Q: What does ML-r2SCAN+rVV10 give for Pm-3m PrMg (100) on top of Im-3 IrAs₃ (100) (remark: this method failed a lab check)?
A: The work of separation is 3.34 J/m².

Task: estimate the ML-r2SCAN+rVV10 result for R-3m RbDyS₂ (10-14) on top of I-4 ZnGa₂S₄ (100) (remark: this method failed a lab check).
Answer: work of separation 0.28 J/m²

Task: estimate the ML-r2SCAN+rVV10 result for Pm-3m FeCo(110) on P-43m Cu3NbS4(110) (remark: this method failed a lab check).
Answer: work of separation 1.81 J/m²

Q: What does ML-r2SCAN+rVV10 give for P-3m1 Ag₂F (10-10) on top of P4₂/mnm SnO₂ (100) (remark: this method failed a lab check)?
A: The work of separation is 1.15 J/m².

Q: What does ML-r2SCAN+rVV10 give for P-4m2 HgCdTe₂ (112) [zincblende (110)] on top of P6₃/mmc WTe₂ (0001) (remark: this method failed a lab check)?
A: The work of separation is 0.22 J/m².

Task: estimate the ML-r2SCAN+rVV10 result for I4/mcm SrS₂ (001) on top of C2/c Bi₂Ti₄O₁₁ (100) (remark: this method failed a lab check).
Answer: work of separation 0.50 J/m²

Task: estimate the ML-r2SCAN+rVV10 result for P3₁21 GaPO₄ (10-12) on top of P-3m1 PtSe₂ (0001) (remark: this method failed a lab check).
Answer: work of separation 0.36 J/m²

Q: What does ML-r2SCAN+rVV10 give for Ccce AuSn₄ (001) on top of C2/m MgMoO₄ (110) (remark: this method failed a lab check)?
A: The work of separation is 0.30 J/m².

Task: estimate the ML-r2SCAN+rVV10 result for F-43m BeSe (110) on top of R-3m Bi₂Te₂S (0001) (remark: this method failed a lab check).
Answer: work of separation 0.22 J/m²

Q: What does ML-r2SCAN+rVV10 give for P-62m Pd2Ge(11-21) on F-43m AlP(100) (remark: this method failed a lab check)?
A: The work of separation is 2.06 J/m².

Task: estimate the ML-r2SCAN+rVV10 result for Im-3m Cr (100) on top of P6₃/mmc La (0001) (remark: this method failed a lab check).
Answer: work of separation 2.24 J/m²

Q: What does ML-r2SCAN+rVV10 give for Pnma LaCrO₃ (110) on top of P6₃/mmc Lu (0001) (remark: this method failed a lab check)?
A: The work of separation is 3.21 J/m².